Approximate values from a learned model (not first-principles results).

- BiCuS₂(001)/RuSb₂(101) interface: ML-r2SCAN+rVV10 (remark: this method failed a lab check) work of separation (WoS) 0.98 J/m²
- Pm-3m LaZn(110) on P-3m1 CaMg2Bi2(0001): ML-r2SCAN+rVV10 (remark: this method failed a lab check) work of separation (WoS) 1.25 J/m²
- Si₂N₂O(100)/LiNbO₂(0001) interface: ML-r2SCAN+rVV10 (remark: this method failed a lab check) work of separation (WoS) 1.34 J/m²
- Ti₄O₅(101)/GaSe(0001) [P6₃/mmc] interface: ML-r2SCAN+rVV10 (remark: this method failed a lab check) work of separation (WoS) 1.52 J/m²
- Ca(110)/orthorhombic CsPbBr₃(010) interface: ML-r2SCAN+rVV10 (remark: this method failed a lab check) work of separation (WoS) 1.64 J/m²
- Pnma SrHfO3(010) on P-3m1 Ge2Sb2Te5(0001): ML-r2SCAN+rVV10 (remark: this method failed a lab check) work of separation (WoS) 0.45 J/m²
- Al(100)/Co₂MnSn(110) interface: ML-r2SCAN+rVV10 (remark: this method failed a lab check) work of separation (WoS) 3.50 J/m²
- P4/nmm CaHI(001) on Pnnm In4Te3(010): ML-r2SCAN+rVV10 (remark: this method failed a lab check) work of separation (WoS) 0.14 J/m²
- Sr₂NI(0001)/TiO₂(110) [P4₂/mnm] interface, coincidence cell 2: ML-r2SCAN+rVV10 (remark: this method failed a lab check) work of separation (WoS) 0.27 J/m²
- Co₂AlSi₂(011̄1)/Li₂Se(111) interface: ML-r2SCAN+rVV10 (remark: this method failed a lab check) work of separation (WoS) 0.54 J/m²
- GeSb₂Te₄(0001)/SnS₂(0001) interface: ML-r2SCAN+rVV10 (remark: this method failed a lab check) work of separation (WoS) 0.25 J/m²
- LiCl(100)/BaNiO₃(112̄0) interface, coincidence cell 2: ML-r2SCAN+rVV10 (remark: this method failed a lab check) work of separation (WoS) 0.64 J/m²
- RbLaO₂(0001)/CuAlS₂(110) interface: ML-r2SCAN+rVV10 (remark: this method failed a lab check) work of separation (WoS) 0.22 J/m²
- I41/a SrZnF4(001) on P41212 TeO2(100): ML-r2SCAN+rVV10 (remark: this method failed a lab check) work of separation (WoS) 0.45 J/m²
- Co₂Si(001)/Ti₃Al(0001) interface: ML-r2SCAN+rVV10 (remark: this method failed a lab check) work of separation (WoS) 4.81 J/m²
- I4/mcm CuAl2(110) on Pmmn Ag3Sn(100), fit 3: ML-r2SCAN+rVV10 (remark: this method failed a lab check) work of separation (WoS) 1.83 J/m²